- Gd2Ni2O5 (Pbam): ML-r2SCAN+U high-frequency dielectric constant 5.39
- Bi8Te5Se2S5 (R-3m): ML-r2SCAN high-frequency dielectric constant ε∞ (r2SCAN) 17.4
- CaLaMnVO6 (Pc): ML-HSE06, on the structure from r2SCAN+U high-frequency dielectric constant 5.48
- CsYTe2 (R-3m): ML-HSE06 high-frequency dielectric constant 5.64
- RaSrCa4Te2Se4 (P21): ML-r2SCAN high-frequency dielectric constant ε∞ (r2SCAN) 5.22
- Cu2HfBr6 (P1): ML-r2SCAN high-frequency dielectric constant ε∞ (r2SCAN) 4.15
- Sr3NpZnBi3F22 (C2): ML-HSE06 high-frequency dielectric constant 2.56
- MgF9Zn (P21): ML-HSE06 high-frequency dielectric constant 2.35